# A fitted model's guesses for possibly hypothetical materials (not calculations)

compound; functional; remark; interfacial work of separation [J m-2]
bilayer WFeH5; ML-r²SCAN+rVV10; this method failed a lab check; 0.412
two-layer BaCNSeCl(H2O); ML-r²SCAN+rVV10; this method failed a lab check; 0.518